Au1 Sc1 Sn1 (F-43m, cubic), N substitutional on Sn by ML-r2SCAN with HSE06 band edges (remark: further charges may be stable) => E(+/0) - E_VBM 0.01 eV
As4 I2 O12 Sr3 (P6₃mc, hexagonal) by ML-HSE06 => estimated VBM–CBM gap 3.94 eV
Gd4V3O4Se5 (R-3m) by ML-r2SCAN => ΔHf -2.47 eV atom⁻¹
ZrWMoO8 (P3m1) by ML-r2SCAN+rVV10 (remark: without LO-TO splitting) => highest optical phonon frequency at Γ 1038 cm-1
Mo3Al on amorphous HfO2 by ML-r2SCAN (remark: a learned potential made the glass; this method failed a lab check) => effective work function 3.76 eV
amorphous Lu49B45Si6 oxynitride with 39% N by ML-r2SCAN (remark: a learned potential made the glass) => zero-frequency dielectric constant 11.9
LaInO3/PbHf0.5Ti0.5O3 on SrTiO3(001) by an ML model of a dielectric-dependent hybrid with spin–orbit coupling (remark: this method failed a lab check) => ΔEv (first layer relative to the second layer) -0.73 eV
Ca1 Cu2 Ge1 Zn1 (Imm2, orthorhombic) by ML-r2SCAN => Drude plasma frequency 5.60 eV
Ca5 Te9 Y5 Zn1 (Fmm2, orthorhombic) by ML-r2SCAN+rVV10 => bulk elastic modulus 53 GPa
Ta2Co (I4/mmm), (103) surface by ML-r2SCAN => work function φ 4.52 eV
Ge1 K1 P1 (P6₃mc, hexagonal) by ML-r2SCAN+rVV10 => estimated VBM–CBM gap 1.04 eV
YZnAlGe2 (P3m1) by ML-r2SCAN => Drude plasma frequency 2.09 eV